Sm3Mn2O9 in P-1 / ML-r2SCAN / electron density of states mass 3.4 m_e
Rb3BiV2S9 in P-3m1, trigonal / ML-r2SCAN shifted to the HSE06 gap + SOC / refractive index at 589 nm (along c) 2.92
In2SnCl8 in C2/m, monoclinic / ML-HSE06 / estimated band gap with spin-orbit coupling 3.30 eV
MnCr2Cu2Pt3W in P-3m1, trigonal / ML-r2SCAN / spin polarisation of current 7 %